# Output of a DFT surrogate (not simulated directly)

AgNbO3 in R-3, (11-26) surface; ML-DFT-r2SCAN; valence band maximum below the vacuum level: 6.46 eV
Mg4In2Ga3 in C2/m; ML-DFT-r2SCAN; Drude plasma frequency: 7.27 eV
AgNiAlF₆ in P3̄1c; ML-DFT-HSE06; electronic part of the relative permittivity (εel): 2.15
LaBiOTe₂ in P4/nmm; ML-r2SCAN+rVV10; shear modulus: 22.7 GPa
NbRh₅Ge in P4/mmm, (110) slab; ML-RPBE; O adsorption energy (RPBE): -0.26 eV
Cr(110) on ZnF2(100) (rutile structure); ML-r2SCAN+rVV10 with HSE06 band edges; Schottky barrier to the conduction band: 1.39 eV
1L ZrSe₂/Zr(0001) interface; ML-r2SCAN+rVV10; work of separation without relaxation: 2.46 J m-2
Si/Si0.21875Ge0.75Sn0.03125 on Si0.59375Ge0.40625(001); ML-HSE06 with spin–orbit coupling (remark: this method failed a lab check); valence band step from Si₀.₂₁₈₇₅Ge₀.₇₅Sn₀.₀₃₁₂₅ to Si: -0.69 eV
Sc₃Ir₄Ge₄ in I4̄3m; ML-DFT-r2SCAN (remark: without LO-TO splitting); highest Γ-point phonon frequency: 324 cm-1
LiAgSc₂Se₄ in P2/m; ML-DFT-r2SCAN; effective hole mass: 0.47 m_0
Ca₃Ag₂F₈ in P2/m; ML-DFT-HSE06; estimated bandgap energy: 4.22 eV
SrAu2F12 in P-4m2; ML-DFT-r2SCAN (remark: without LO-TO splitting); highest Γ-point phonon frequency: 669 cm-1
AgAlS₂(101)/tetragonal ZrO₂(001) interface; ML-r2SCAN+rVV10 (remark: this method failed a lab check); separation work: 1.01 J m-2
Si₁₋ₓGeₓ (x = 0.625)–GaN₁₋ₓSbₓ (x = 0.125) heterointerface on GaAs(001); ML-HSE06 with spin–orbit coupling (remark: this method failed a lab check); valence band step from GaN₀.₈₇₅Sb₀.₁₂₅ to Si₀.₃₇₅Ge₀.₆₂₅: 0.72 eV
In₂O₃ in Ia3̄, Zr on the In site; ML-DFT-HSE06 (remark: further charges may be stable); transition level ε(1+/0) measured from the VBM: 2.57 eV
TiO(SO₄) in P4/n; ML-DFT-r2SCAN; average lattice thermal conductivity κL at 300 K without isotope scattering (Boltzmann transport equation, r2SCAN): 6.1 W m⁻¹ K⁻¹